ML estimates for materials that may not exist (not simulated directly)

Calculations on Ca$_{3}$B$_{2}$N$_{4}$ (space group No. 71) (T = 300 K) with ML-r2SCAN yield a κ$_{L}$ (isotopically pure) of 5.5 W/mK.
With ML-r2SCAN, we obtain for SrWN$_{3}$ (space group No. 12) (T = 300 K) a κ$_{L}$ (isotopically pure) of 7.0 W/mK.
Calculations on BiMgO3 (space group R3) (at 300 K) with ML-r2SCAN yield a κ$_{L}$ (isotopically pure) of 3.6 W/mK.
Calculations on Sr2ZnSb2 (space group Cmc21) (temperature: 300) with ML-r2SCAN+rVV10 yield an isotope-pure κ$_{ph}$ at T = 300 K, averaged over directions (BTE, r2SCAN) of 1.25 W/mK.
With ML-r2SCAN, we obtain for Sr$_{2}$Cu$_{2}$O$_{3}$ (space group No. 43) (T = 300 K) a κ$_{L}$ (isotopically pure) of 2.36 W/mK.
With ML-r2SCAN, we obtain for Na4MnGe2Se6 (space group C2) (temperature: 300) an isotope-pure κ$_{ph}$ at T = 300 K, averaged over directions (BTE, r2SCAN) of 0.68 W/mK.
Calculations on Rb3NaTh2S6 (space group C2/m) (temperature: 300) with ML-r2SCAN+rVV10 yield an isotope-pure κ$_{ph}$ at T = 300 K, averaged over directions (BTE, r2SCAN) of 1.81 W/mK.
With ML-r2SCAN+U, we obtain for Ba$_{2}$CrO$_{4}$Cl (space group No. 57) (T = 300 K) a κ$_{L}$ (isotopically pure) of 1.56 W/mK.
Calculations on SrCaO$_{2}$ (space group No. 62) (T = 300 K) with ML-r2SCAN yield a κ$_{L}$ (isotopically pure) of 5.4 W/mK.
Calculations on barium pentafluoroaluminate (BaAlF$_{5}$) (space group No. 15) (T = 300 K) with ML-r2SCAN yield a κ$_{L}$ (isotopically pure) of 1.93 W/mK.
Calculations on cadmium gallium selenide (CdGa$_{2}$Se$_{4}$) (space group No. 82) with ML-r2SCAN yield an isotope-pure κ$_{ph}$ at T = 300 K, averaged over directions (BTE, r2SCAN) of 4.9 W/mK.
Calculations on scandium tellurate (Sc$_{2}$TeO$_{6}$) (space group No. 2) (T = 300 K) with ML-r2SCAN yield a κ$_{L}$ (isotopically pure) of 7.0 W/mK.
With ML-r2SCAN, we obtain for Gd2Zn2O5 (space group Pna21) (at 300 K) a κ$_{L}$ (isotopically pure) of 3.4 W/mK.
Calculations on Li2HgSnSe4 (space group Fmmm) (temperature: 300) with ML-r2SCAN+rVV10 yield an isotope-pure κ$_{ph}$ at T = 300 K, averaged over directions (BTE, r2SCAN) of 0.71 W/mK.
Calculations on PbFe$_{3}$(BiO$_{4}$)(SO$_{4}$)(OH)$_{6}$ (space group No. 160) (T = 300 K) with ML-r2SCAN+U yield a κ$_{L}$ (isotopically pure) of 1.29 W/mK.
Calculations on Th$_{2}$COSe (space group No. 156) (T = 300 K) with ML-r2SCAN+U yield a κ$_{L}$ (isotopically pure) of 10.1 W/mK.
With ML-r2SCAN, we obtain for La$_{4}$Cu$_{4}$Te$_{4}$H$_{3}$O (space group No. 14) an isotope-pure κ$_{ph}$ at T = 300 K, averaged over directions (BTE, r2SCAN) of 1.31 W/mK.
Calculations on Ce$_{4}$N$_{2}$Se$_{3}$ (space group No. 15) (T = 300 K) with ML-r2SCAN yield a κ$_{L}$ (isotopically pure) of 2.41 W/mK.
With ML-r2SCAN, we obtain for CeAgTe$_{2}$ (space group No. 156) (temperature: 300) an isotope-pure κ$_{ph}$ at T = 300 K, averaged over directions (BTE, r2SCAN) of 0.97 W/mK.
Calculations on La$_{2}$CuGaSe$_{5}$ (space group No. 36) (temperature: 300) with ML-r2SCAN+rVV10 yield an isotope-pure κ$_{ph}$ at T = 300 K, averaged over directions (BTE, r2SCAN) of 1.48 W/mK.
With ML-r2SCAN, we obtain for magnesium orthosilicate (Mg$_{2}$SiO$_{4}$) (space group No. 74) (T = 300 K) a κ$_{L}$ (isotopically pure) of 20.8 W/mK.
With ML-r2SCAN, we obtain for NaSbN$_{2}$ (space group No. 122) an isotope-pure κ$_{ph}$ at T = 300 K, averaged over directions (BTE, r2SCAN) of 13.0 W/mK.
Calculations on Ca$_{8}$CrGe$_{7}$O$_{24}$ (space group No. 2) (T = 300 K) with ML-r2SCAN yield a κ$_{L}$ (isotopically pure) of 6.7 W/mK.
With ML-r2SCAN, we obtain for Hg$_{2}$Ga$_{2}$S$_{5}$ (space group No. 5) (T = 300 K) a κ$_{L}$ (isotopically pure) of 0.86 W/mK.